# Surrogate-model predictions

Task: estimate the ML-r2SCAN result for ErPtAl (space group Pnma).
Answer: total solar absorptance of an opaque surface 42 %

Q: What does ML-r2SCAN give for Na4Pa2O7 (space group P-1)?
A: The average ħω_LO is 59 meV.

Q: What does ML-r2SCAN give for Nb3S2 (space group Aem2)?
A: The interband ε_2 averaged over 800–2500 nm is 26.

Q: What does ML-r2SCAN give for GdGaS3 (space group Pna21)?
A: The atomisation energy per atom is 4.7 eV/atom.